{"compound": "CsTe", "space_group": "P212121", "method": "ML-r²SCAN + spin-orbit coupling", "conduction-band spin splitting [meV]": 7}